C4H14ZnCl2N2O5S (space group P21); ML-r2SCAN+rVV10; hole mass: 10 m_e
Ti3I2Cl4 (space group P3m1); ML-r2SCAN+rVV10; hole mass: 6 m_e